{"compound": "junction between Al₀.₀₆₂₅Ga₀.₉₃₇₅As and Si₀.₅Ge₀.₅ on Si₀.₅Ge₀.₅(001)", "method": "ML-HSE06 with spin–orbit coupling", "remark": "this method failed a lab check", "electron barrier from the first layer into the second [eV]": -0.18}
{"compound": "In0.375Ga0.625As/In0.5625Al0.4375P on In0.5625Al0.4375As(001)", "method": "ML-HSE06 with spin–orbit coupling", "remark": "this method failed a lab check", "electron barrier from the first layer into the second [eV]": 0.70}
{"compound": "junction between In₀.₁₈₇₅Al₀.₈₁₂₅As and MgSe₀.₈₇₅Te₀.₁₂₅ on Zn₀.₃₇₅Cd₀.₆₂₅Se(001)", "method": "ML-HSE06 with spin–orbit coupling", "remark": "this method failed a lab check", "electron barrier from the first layer into the second [eV]": 0.12}
{"compound": "In0.0625Al0.3125Ga0.625Sb/In0.75Al0.25As on GaSb(001)", "method": "ML-HSE06 with spin–orbit coupling", "remark": "this method failed a lab check", "electron barrier from the first layer into the second [eV]": -0.86}